A fitted model's guesses for materials that may not exist (not simulated directly).

Gd<sub>3</sub>GaAl<sub>3</sub>Ge<sub>2</sub> [P-62m] was studied in ML-DFT-r2SCAN, where its colour CIELAB (L*) equals 79.2. Y<sub>5</sub>Hf<sub>7</sub>Zn<sub>8</sub>Rh<sub>6</sub> [Pmma] was studied in ML-DFT-r2SCAN, where its reflectance (550 nm) equals 52.2 %. Ag<sub>8</sub>CrIn<sub>7</sub>F<sub>48</sub> [C2/m] was studied in ML-DFT-r2SCAN, where its volume equals 14.6 Å³/atom. Within ML-DFT-r2SCAN, KYGeOsO<sub>6</sub> [P2<sub>1</sub>] is found to have a magnetisation of 0.001 T.